Machine-learning estimates for known or invented materials:

ML-r2SCAN run on silver selenide (AgSe) (F-43m), (100) facet finished: E_surf = 0.2 J m⁻²
ML-r2SCAN+U run on Sr3FeWO7 (P-1) finished: predicted band gap = 1.3 eV